Values estimated by a neural network for materials that may not exist (not calculations).

Zr3N2O in C2/m, (010)-oriented surface / ML-DFT (PBEsol) / surface formation energy: 1.75 J/m²
Na4Si23 in Pm-3n, (110)-oriented surface / ML-DFT (r2SCAN) / surface formation energy: 0.88 J/m²
Sr2CoNi2HgF12 in P2/m, (011)-oriented surface / ML-r2SCAN+U / surface formation energy: 0.55 J/m²
YCuTe2 in P3m1, (0001)-oriented surface / ML-r2SCAN+rVV10 / surface formation energy: 0.41 J/m²
EuZn3In8Sn3As14 in I-42m, (101)-oriented surface / ML-r2SCAN+rVV10 / surface formation energy: 0.73 J/m²
CaZr4C2N3 in P3m1, (01-14)-oriented surface / ML-DFT (r2SCAN) / surface formation energy: 1.39 J/m²
BaSr2PbF8 in R-3m, (10-11) surface / ML-DFT (r2SCAN) / surface formation energy: 0.45 J/m²
Mn2Ni5Ge in P4/mmm, (102)-oriented surface / ML-DFT (r2SCAN) / surface formation energy: 1.93 J/m²